Ca<sub>2</sub>B<sub>2</sub>O<sub>2</sub>S<sub>3</sub> [C2/m, #12] by ML-DFT-r2SCAN => spin-orbit-corrected formation energy per atom -2.12 eV/atom
BaZnGa<sub>4</sub>TeSe<sub>7</sub> [P1, #1] by ML-r²SCAN+rVV10 => DOS effective mass m*<sub>DOS</sub> (holes) 1.56 m_e
Ba6PdGe5 [Cmmm] by ML-DFT-r2SCAN => smallest principal Drude plasma energy ħω_p 0.83 eV
MoSi<sub>2</sub>O<sub>6</sub> [C2/c, #15] by ML-r²SCAN+U and HSE06 => wavenumber of the highest-lying longitudinal polar phonon 1197 cm⁻¹
LaYCu<sub>2</sub>In<sub>4</sub> [R-3, #148] by ML-DFT-r2SCAN => interband imaginary permittivity ε″ at 0.5 eV 50
C1 Ge11 Mg1 N18 Ti1 [P2, No. 3] by ML-DFT-r2SCAN => phonon band centre 484 cm⁻¹
Ra<sub>9</sub>Mg<sub>3</sub>Ga<sub>2</sub>Ge<sub>3</sub>N<sub>14</sub> [P2<sub>1</sub>, #4], 300 K by ML-DFT-r2SCAN => frequency at 50% cumulative lattice thermal conductivity 31.4 cm⁻¹
K2ZrTeO6 [R3] by ML-r²SCAN shifted to the HSE06 gap => photon energy at which the direct absorption coefficient reaches 1 μm⁻¹ 5.19 eV
Tl2MnTi2S6 [C2/m] by ML-r²SCAN+rVV10 shifted to the HSE06 gap => optical anisotropy Δn in the long-wavelength limit 0.36
Nb<sub>4</sub>Co<sub>2</sub>In<sub>5</sub> [P2/m, #10] by ML-DFT-r2SCAN => absorption cross section per particle volume (C<sub>abs</sub>/V) for a small sphere immersed in water, 400 to 700 nm 10.5 μm²/μm³
ordered Ba<sub>0.25</sub>Ca<sub>0.75</sub>O [P2<sub>1</sub>/c, #14] by ML-r²SCAN+rVV10 => estimated E<sub>g</sub>^dir 3.22 eV
TbNaSb [P6<sub>3</sub>/mmc, #194] by ML-DFT-r2SCAN => interband imaginary permittivity ε″ at 0.5 eV 14.9
Ca<sub>3</sub>Ni<sub>2</sub>Al<sub>4</sub>O<sub>12</sub> [P3m1, #156] by ML-r²SCAN+U => site magnetic moment (max.) 1.62 μB
V<sub>3</sub>Ni<sub>12</sub>Ir<sub>2</sub>Os<sub>2</sub>Rh<sub>5</sub> [P312, #149] by ML-DFT-r2SCAN => mean ε2 over 800–2500 nm (interband only, no Drude term) 81.5
CrGa<sub>2</sub>Ni<sub>2</sub>S<sub>7</sub> [C2/m, #12] by ML-r²SCAN+rVV10 => transverse speed of sound 2.93 km/s
amorphous (SiO<sub>2</sub>)<sub>0.734</sub>(La<sub>2</sub>O<sub>3</sub>)<sub>0.215</sub>(In<sub>2</sub>O<sub>3</sub>)<sub>0.051</sub> by ML-r²SCAN with HSE06's shift (remark: a learned potential made the glass; this method failed a lab check) => index of refraction at 633 nm 1.748
La<sub>5</sub>Ir<sub>6</sub>Ni [Immm, #71] by ML-DFT-r2SCAN => λ × ρ<sub>0</sub> 25.8 ×10⁻¹⁶ Ω m²
SrRuO<sub>3</sub>(100)/PbS(100) interface by ML-r²SCAN+rVV10 with HSE06 band edges (remark: this method failed a lab check) => p-type Schottky barrier 0.30 eV
Zr<sub>2</sub>TiSb [P4/mmm, #123] by ML-DFT-r2SCAN => C44 67.0 GPa
CaMg<sub>23</sub>Zn<sub>8</sub>S<sub>32</sub> [P-42m, #111] by ML-DFT-r2SCAN => IR intensity of the most intense mode 2425 km/mol
Dy<sub>3</sub>HfSc<sub>2</sub>Al<sub>4</sub>Ni<sub>6</sub> [C2, #5] by ML-DFT-r2SCAN => maximum plasma energy ħω_p 3.31 eV
V2Ru4Ca3 [P31m] by ML-DFT-r2SCAN => interband imaginary permittivity ε″ at 5 eV 6.24
La2Ni3Pt5 [P-4m2] by ML-DFT-r2SCAN => spectral width of the indefinite-permittivity range 0.000 eV
Ta8W2Rh [C2/m] by ML-DFT-r2SCAN => C66 86.7 GPa